Approximate values from a learned model (not simulated directly)

| compound | space group | case | method | remark | result |
|---|---|---|---|---|---|
| 2L-FeBr2 | - | - | ML-r²SCAN+rVV10 | this method failed a lab check | work of separation 0.214 J/m² |
| Lu2O2Te | I4/mmm | (001) surface, from the bulk band edges | ML-r²SCAN | - | ionization potential 6.13 eV |
| Ga(010) in contact with YAlO3(010) | - | - | ML-r²SCAN+rVV10 | this method failed a lab check | work of separation 1.77 J/m² |
| C4H10K2O12P4Cd2 | P-1 | - | ML-HSE06 | - | estimated band gap 6.09 eV |
| I4/mcm Ta2Ni(101)/Pm-3m BaSnO3(100) | - | - | ML-r²SCAN+rVV10 | this method failed a lab check | work of separation 3.80 J/m² |
| Si2SnGe4O14 | Cc | - | ML-B3LYP | - | static dielectric constant 5.98 |
| SbN5Se3Br2 | R3m | - | ML-TASK | - | estimated band gap 1.86 eV |
| LaMg3Zn | P21/m | - | ML-r²SCAN | - | formation energy -0.14 eV/atom |
| RbScTe2 | P-3m1 | (01-12) surface | ML-r²SCAN+rVV10 | - | ionization potential 4.31 eV |
| BaV4O9 | P4/n | - | ML-HSE06 with spin-orbit coupling where it matters | - | electron effective mass 9.9 m_e |
| RuAl(110) on SiC(11−20) (4H structure) | - | - | ML-r²SCAN+rVV10 | this method failed a lab check | work of separation 3.30 J/m² |
| (121)-oriented CuBeNSnSe4 surface | I-4 | - | ML-r²SCAN+rVV10 | - | surface energy 0.52 J/m2 |
| C3H9NOSi | P21/c | neutral C vacancy, C-rich | ML-r²SCAN | - | formation energy 0.70 eV |
| Ag2GeS3 | Cmc21 | Ge-site Zn | an ML model of the study of a defect (r²SCAN, against HSE06's band edges) | further charges may be stable | defect's formation energy in mid-gap, under the growth that favours it 1.23 eV |
| Pt | Fm-3m | dilute solid solution of gallium | ML-r²SCAN | - | heat of solution from its element -1.84 eV |
| KCuCrF6 | P21/c | - | ML-r²SCAN+U | - | shear modulus 25.3 GPa |
| PaSi4 | C2/m | - | ML-r²SCAN | - | resistivity at 300 K 35.2 μΩ cm |
| HfO2 | Pca21 | Sc on Hf's site | ML-DD-RSH-CAM | further charges may be stable | transition level above valence band (+1/0) 1.28 eV |
| amorphous Al65Si29Zr6 oxide | - | - | ML-r²SCAN+rVV10 | a learned potential made the glass | Young's modulus 121 GPa |
| Ti8PtCd7Sn16P32 | P-4 | (110) surface | ML-r²SCAN | - | surface energy 0.72 J/m2 |
| junction between In0.1875Al0.125Ga0.6875As0.8125P0.1875 and InP0.0625As0.9375, pseudomorphic on GaAs(110) | - | - | ML-HSE06 + spin-orbit coupling | this method failed a lab check | hole barrier from the first layer into the second -0.48 eV |
| glaserite-type Rb3NaRu2O8 | - | neutral O vacancy, O-rich | ML-r²SCANh | - | formation energy 2.02 eV |
| (11-20)-oriented Hg3Cd2Te5 surface | P3m1 | - | ML-r²SCAN+rVV10 | - | work function 4.89 eV |
| a-Al0.6Zr0.4O1.03N0.44/InGaAs2 stack | - | - | ML-r²SCAN with hybrid band edges, after melting in r²SCAN | this method failed a lab check | electron barrier 2.23 eV |
| (310)-oriented Cs3Al10InBi4P8 surface | P4/mbm | from the bulk band edges | ML-HSE06 | - | ionization potential 4.46 eV |
| amorphous Sn14Se63Te23 | - | - | ML-r²SCAN+rVV10 | a learned potential made the glass | Young's modulus 16.5 GPa |
| junction between Ge and Mg0.8125Cd0.1875S, pseudomorphic on Si(001) | - | - | ML-HSE06 + spin-orbit coupling | this method failed a lab check | hole barrier from the first layer into the second 2.54 eV |
| β-Al1.25In0.25Ga0.5O3/β-Al0.25Ga1.75O3 on β-AlGaO3(001) | - | - | an ML model of a dielectric-dependent hybrid + spin-orbit coupling | this method failed a lab check | hole barrier from the first layer into the second -0.16 eV |
| Cmcm CrB(111)/Pnma SrCaSn(100) contact | - | - | ML-r²SCAN+rVV10 with HSE06 band edges | this method failed a lab check | electron barrier 0.42 eV |
| Y3AsSe3 | I4132 | - | ML-r²SCAN and r²SCAN+rVV10 | - | electronic permittivity 7.92 |
| Sc6Ga7Co3Pt | Amm2 | - | ML-r²SCAN | - | shear modulus 55 GPa |
| Sr3Sn2As4 | C2/c | - | ML-r²SCAN | without LO-TO splitting | highest zone-center phonon 233 cm-1 |